TiW(110) [Fd-3m] [bcc (110)]/Ni$_{3}$Sn$_{4}$(100) [C2/m] was studied in ML-r²SCAN+rVV10 (remark: this method failed a lab check), where its work of separation equals 3.7 J/m².
The (11-23) face of rhombohedral NaZnBr$_{3}$ [R-3, rhombohedral] was studied in ML-DFT (r2SCAN), where its ionization potential equals 7.0 eV.
BeScTe [P-3m1] was studied in ML-r²SCAN+rVV10, where its formation energy equals -0.6 eV/atom.
the FeSi$_{2}$(010) [Cmce]/BaCu$_{4}$S$_{3}$(010) [Cmcm] interface was studied in ML-r²SCAN+rVV10 with HSE06 band edges, where its valence offset (film less substrate) equals 0.1 eV.
NpSc4Al8 [I4/mmm] was studied in ML-DFT (r2SCAN), where its estimated band gap equals 0.0 eV.
Within ML-HSE06 with spin–orbit coupling, the interface of Ge$_{0.96875}$Si$_{0.03125}$ with Ga$_{0.5625}$Al$_{0.4375}$As, (001) orientation, at the in-plane lattice constant of Hg$_{0.375}$Zn$_{0.625}$Se (remark: this method failed a lab check) is found to have a hole barrier from the first layer into the second of 0.8 eV.
WB$_{2}$(10-12) [P6$_{3}$/mmc]/HfZrO$_{4}$(101) [P-1] [baddeleyite (-101)] was studied in ML-r²SCAN+rVV10 (remark: this method failed a lab check), where its work of separation equals 1.9 J/m².
triclinic C$_{36}$H$_{30}$I$_{2}$P$_{2}$Pd [P-1, triclinic] was studied in ML-r²SCAN+rVV10, where its hole mass equals 12 m_e.
Within ML-DFT (r2SCAN), ZrZn on CdS(000-1) is found to have an interface energy of -0.9 J/m².
Within ML-r²SCAN with HSE06 band edges, $\mathrm{Vac_{O}}$ in rhombohedral SmLu$_{3}$U$_{4}$Ag$_{4}$O$_{20}$ [R3m, rhombohedral] (remark: further charges may be stable; 4f levels left out) is found to have a transition level above valence band (0/-1) of 2.4 eV.
orthorhombic cobalt metasilicate [Pbca, orthorhombic] was studied in ML-r²SCAN+U (remark: without LO-TO splitting), where its highest zone-center phonon equals 1095 cm-1.
Within ML-DFT (r2SCAN), glassy Fe$_{37}$Co$_{22}$Si$_{20}$P$_{21}$ (remark: a learned potential made the glass) is found to have a formation energy of -0.2 eV/atom.
Within ML-DFT (r2SCAN), amorphous Hf63Cr37 oxide (remark: a learned potential made the glass) is found to have a static dielectric constant of 17.
Within an ML model of a dielectric-dependent hybrid with spin–orbit coupling, the interface of SrGeO$_{3}$ with NaSbO$_{3}$, (001) orientation, at the in-plane lattice constant of SrTiO$_{3}$ (remark: this method failed a lab check) is found to have a hole barrier from the first layer into the second of 0.9 eV.
Within ML-r²SCAN+rVV10, tetragonal SbGe$_{3}$S$_{2}$ [I4/mmm, tetragonal] is found to have an estimated band gap of 0.0 eV.
cubic manganese(II) nitrate [Pa-3, cubic] (at a temperature of 300 K) was studied in ML-DFT (r2SCAN), where its isotopically pure lattice thermal conductivity equals 1.0 W/(m K).
The (20-1) face of monoclinic CuBi$_{2}$ [C2/m, monoclinic] was studied in ML-r²SCAN+rVV10, where its surface energy equals 0.4 J/m2.
N on S's site in RbCu2VS4 [Ama2] was studied in ML-DD-RSH-CAM (remark: further charges may be stable), where its transition level above valence band (0/-1) equals 1.4 eV.
Within ML-r²SCAN and r²SCAN+rVV10, Cs3Cd2Cl7 [I4/mmm] is found to have a static dielectric constant of 8.
Within ML-r²SCAN+rVV10 with HSE06 band edges, S on N's site in Li(NH3)BH4 [Pnma] (remark: further charges may be stable) is found to have a transition level above valence band (+1/0) of 4.0 eV.
Within ML-DFT (r2SCAN), rhombohedral Ba$_{2}$AmB$_{6}$O$_{12}$ [R-3, rhombohedral] is found to have a hole mass of 29 m_e.
Ru2C [P-31m] was studied in ML-DFT (r2SCAN), where its resistivity at 300 K equals 39 μΩ cm.
Within ML-r²SCAN with HSE06 band edges, $\mathrm{H_{i}}$ in tetragonal Rb$_{3}$PdH$_{5}$ [P4/mbm, tetragonal] (remark: further charges may be stable) is found to have a transition level above valence band (+1/0) of 2.3 eV.
The (112) face of orthorhombic Zr$_{4}$Ru$_{7}$Si$_{6}$ [Pmmm, orthorhombic] was studied in ML-DFT (r2SCAN), where its surface energy equals 2.2 J/m2.